Estimated by a model fitted to DFT

Pm-3m SmRh(110) on Fm-3m PbF2(111) was studied in estimated r2SCAN+rVV10 (remark: this method failed a lab check: work of separation), where its work of separation equals 1.67 J/m².
a trigonal PtSe2(0001)/cubic Sc3InN(110) stack was studied in estimated r2SCAN+rVV10, where its work of separation equals 1.77 J/m².
a NaCl-type TbAs(100)/tetragonal NbAs(103) stack was studied in estimated r2SCAN+rVV10, where its work of separation equals 1.08 J/m².
Within estimated r2SCAN+rVV10, an orthorhombic perovskite SrNbO3(010)/B2 LiTl(110) stack is found to have a work of separation of 1.2 J/m².
Within estimated r2SCAN+rVV10, a tetragonal CaMoO4(001)/cubic GaP(100) stack is found to have a work of separation of 0.79 J/m².
Within estimated r2SCAN+rVV10, Fm-3m NdSe(100) on P6/mmm YGa2(11-20) is found to have a work of separation of 1.42 J/m².
Within estimated r2SCAN+rVV10, a cubic TiIr3(110)/cubic V3Si(110) stack is found to have a work of separation of 7.1 J/m².
a ζ-Fe2N-type W2C(111)/trigonal SiO2(10-10) stack was studied in estimated r2SCAN+rVV10 (remark: this method failed a lab check: work of separation), where its work of separation equals 2.78 J/m².
a cubic HfPdSn(100)/cubic Si(100) stack was studied in estimated r2SCAN+rVV10, where its work of separation equals 2.46 J/m².
a cubic RuAl(100)/cubic HfO2(111) stack was studied in estimated r2SCAN+rVV10 (remark: this method failed a lab check: work of separation), where its work of separation equals 2 J/m².
a face-centered cubic Au(110)/A15 Nb3Au(100) stack was studied in estimated r2SCAN+rVV10, where its work of separation equals 3.84 J/m².
a hexagonal NbAu2(10-11)/bcc Cr(111) stack was studied in estimated r2SCAN+rVV10, where its work of separation equals 3.67 J/m².
Within estimated r2SCAN+rVV10, a TaN(10-10) (P-62m)/cubic TbHg(111) stack is found to have a work of separation of 3.66 J/m².
a tetragonal TiGa3(112)/monoclinic Nb2Se3(10-1) stack was studied in estimated r2SCAN+rVV10, where its work of separation equals 0.89 J/m².
Within estimated r2SCAN+rVV10, a hexagonal TaSi2(0001)/hexagonal Zr5Ge3(0001) stack is found to have a work of separation of 3.61 J/m².
Sr(111) on LiGaO2(100) (β-NaFeO2 structure) was studied in estimated r2SCAN+rVV10 (remark: this method failed a lab check: a work of adhesion's change between two substrates), where its work of separation equals 2.27 J/m².
Within estimated r2SCAN+rVV10, I-42m Cu2ZnSiTe4(110) on F-43m AlAs(110) is found to have a work of separation of 0.87 J/m².
a trigonal NiTe2(0001)/trigonal CaCd2P2(0001) stack was studied in estimated r2SCAN+rVV10 (remark: this method failed a lab check: work of separation), where its work of separation equals 0.57 J/m².
Within estimated r2SCAN+rVV10, a cubic Laves phase LuIr2(100)/cubic LaS(100) stack is found to have a work of separation of 2.13 J/m².
Within estimated r2SCAN+rVV10, the interface between Os(0001) and TaSi2(11−21) (remark: this method has passed no lab check, and failed one on pairs that react) is found to have a work of separation of 5.09 J/m².
Within estimated r2SCAN+rVV10, a tetragonal CuAu(101)/face-centered cubic Pt(100) stack is found to have a work of separation of 3.5 J/m².
Within estimated r2SCAN+rVV10, a face-centered cubic Pt(110)/cubic LaSn3(110) stack is found to have a work of separation of 3.81 J/m².
the interface between Mg(0001) and Ni2Si(100) was studied in estimated r2SCAN+rVV10 (remark: this method has passed no lab check, and failed one on pairs that react), where its work of separation equals 2.48 J/m².
a tetragonal Nb3Si(110)/A15 W(110) stack was studied in estimated r2SCAN+rVV10, where its work of separation equals 5.71 J/m².
Within estimated r2SCAN+rVV10, a body-centered cubic V(111)/orthorhombic HfSi2(021) stack is found to have a work of separation of 4.75 J/m².
Au(001) on In2O3(01−12) (corundum structure) was studied in estimated r2SCAN+rVV10 (remark: this method failed a lab check: a work of adhesion's change between two substrates), where its work of separation equals 1.31 J/m².
a rhombohedral SmSI(0001)/tetragonal CsN3(110) stack was studied in estimated r2SCAN+rVV10, where its work of separation equals 0.15 J/m².
Within estimated r2SCAN+rVV10, a monoclinic Ni3Sn4(20-1)/trigonal TiS2(0001) stack (remark: this method failed a lab check: work of separation) is found to have a work of separation of 0.97 J/m².
Within estimated r2SCAN+rVV10, a hexagonal InGaO3(11-20)/tetragonal BaZrN2(001) stack is found to have a work of separation of 2.02 J/m².
P-6m2 WC(10-10) on Pnnm In4Se3(010) was studied in estimated r2SCAN+rVV10 (remark: this method failed a lab check: work of separation), where its work of separation equals 0.74 J/m².
a WC-type ZrTe(10-10)/cubic YPt3(110) stack was studied in estimated r2SCAN+rVV10, where its work of separation equals 1.95 J/m².
Within estimated r2SCAN+rVV10, a tetragonal TmOI(001)/cubic GaP(100) stack is found to have a work of separation of 0.36 J/m².